Surrogate-model predictions for real and hypothetical materials (not calculations).

We ran ML-r2SCAN on the (100) surface of Ta8Be9Co3Bi4N12 (F222) (from the bulk band edges) and found that its ionization potential (IP) is 4.1 eV.
We ran ML-r2SCAN on the (100) surface plane of tetragonal TlTaO4 (I4_1md, tetragonal) (from the bulk band edges) and found that its ionization potential (IP) is 7.4 eV.
We ran ML-r²SCAN+U on the (110) surface of Cu3(BO3)2 (P-1) (from the bulk band edges) and found that its ionization potential (IP) is 6.3 eV.
When the (100) surface plane of monoclinic Bi3InSn2Se8 (C2/m, monoclinic) (from the bulk band edges) is calculated with ML-HSE06, the ionization potential (IP) is 5.0 eV.
When the (10-11) surface of Ra3P2Se8 (P-3m1) (from the bulk band edges) is calculated with ML-r²SCAN+rVV10, the ionization potential (IP) is 4.9 eV.
We ran ML-HSE06 on the (010) surface plane of orthorhombic CuTePPtCS (Pnma, orthorhombic) (from the bulk band edges) and found that its ionization potential (IP) is 5.3 eV.
We ran ML-r2SCAN on the (001) surface plane of monoclinic Na4Sb2S7 (C2/c, monoclinic) (from the bulk band edges) and found that its ionization potential (IP) is 5.7 eV.
When the (201) surface plane of monoclinic H2FeSiO4 (Cm, monoclinic) (from the bulk band edges) is calculated with ML-HSE06, the ionization potential (IP) is 5.7 eV.
When the (100) surface plane of barite-type BaCrO4 (from the bulk band edges) is calculated with ML-HSE06, the ionization potential (IP) is 6.9 eV.
We ran ML-r2SCAN on the (101) surface plane of tetragonal SrLaAlO4 (I4mm, tetragonal) (from the bulk band edges) and found that its ionization potential (IP) is 4.4 eV.
We ran ML-HSE06 on the (101) surface plane of orthorhombic LaScSe3 (Pnma, orthorhombic) (from the bulk band edges) and found that its ionization potential (IP) is 5.6 eV.
When the (20-1) surface plane of monoclinic Ba2SrMoO6 (C2/m, monoclinic) (from the bulk band edges) is calculated with ML-HSE06, the ionization potential (IP) is 4.6 eV.
We ran ML-r2SCAN on the (001) surface plane of tetragonal BaYHO2 (P4/mmm, tetragonal) (from the bulk band edges) and found that its ionization potential (IP) is 4.0 eV.
We ran ML-r2SCAN on the (11-20) surface plane of hexagonal GaAl4N5 (P6_3mc, hexagonal) (from the bulk band edges) and found that its ionization potential (IP) is 6.1 eV.
When the (011) surface of Co2MgTiO6 (P21/c) (from the bulk band edges) is calculated with ML-r²SCAN+U, the ionization potential (IP) is 6.5 eV.
We ran ML-HSE06 on the (210) surface plane of cubic AcN (Fm-3m, cubic) (from the bulk band edges) and found that its ionization potential (IP) is 2.7 eV.
We ran ML-r2SCAN on the (0001) surface of Ra3SmRu2O9 (P63/mmc) (from the bulk band edges) (remark: 4f levels left out) and found that its ionization potential (IP) is 2.1 eV.
We ran ML-r2SCAN on the (101) surface plane of triclinic NaGdTiO4 (P1, triclinic) (from the bulk band edges) and found that its ionization potential (IP) is 5.4 eV.
We ran ML-HSE06 on the (010) surface plane of monoclinic K2SnCl6 (from the bulk band edges) and found that its ionization potential (IP) is 8.5 eV.
We ran ML-HSE06 on the (101) surface plane of orthorhombic Pb2NiWO6 (Pnma, orthorhombic) (from the bulk band edges) and found that its ionization potential (IP) is 5.9 eV.
We ran ML-r2SCAN on the (210) surface plane of triclinic DyCuMo2O8 (P-1, triclinic) (from the bulk band edges) (remark: 4f levels left out) and found that its ionization potential (IP) is 5.9 eV.
We ran ML-r2SCAN on the (110) surface plane of tetragonal CdIn2Se4 (P4_122, tetragonal) (from the bulk band edges) and found that its ionization potential (IP) is 5.9 eV.
When the (101) surface of Sr4P2Se (I4/mmm) (from the bulk band edges) is calculated with ML-r²SCAN+rVV10, the ionization potential (IP) is 2.7 eV.
We ran ML-r2SCAN on the (001) surface plane of tetragonal LiBeAs (P4/nmm, tetragonal) (from the bulk band edges) and found that its ionization potential (IP) is 3.2 eV.
When the (100) surface plane of orthorhombic AsOF (Pbcm, orthorhombic) (from the bulk band edges) is calculated with ML-HSE06, the ionization potential (IP) is 7.4 eV.
We ran ML-r2SCAN on the (10-13) surface plane of trigonal AgTaMoO6 (P-31c, trigonal) (from the bulk band edges) and found that its ionization potential (IP) is 6.5 eV.
When the (112) surface plane of tetragonal SrIn2Se4 (I422, tetragonal) (from the bulk band edges) is calculated with ML-HSE06, the ionization potential (IP) is 6.4 eV.
We ran ML-HSE06 on the (001) surface plane of monoclinic BaGaBSe4 (P2_1/m, monoclinic) (from the bulk band edges) and found that its ionization potential (IP) is 4.1 eV.
We ran ML-HSE06 on the (10-11) surface plane of trigonal RbScW2O8 (P-3m1, trigonal) (from the bulk band edges) and found that its ionization potential (IP) is 8.6 eV.
We ran ML-r2SCAN on the (120) surface plane of monoclinic Zn3CoTc8O32 (C2/m, monoclinic) (from the bulk band edges) and found that its ionization potential (IP) is 7.9 eV.
When the (0001) surface plane of hexagonal Zn2Mo3Se8 (P6_3mc, hexagonal) (from the bulk band edges) is calculated with ML-r²SCAN+U, the ionization potential (IP) is 5.3 eV.
When the (100) surface of Sr3Ti2O7 (I4/mmm) (from the bulk band edges) is calculated with ML-r2SCAN, the ionization potential (IP) is 4.8 eV.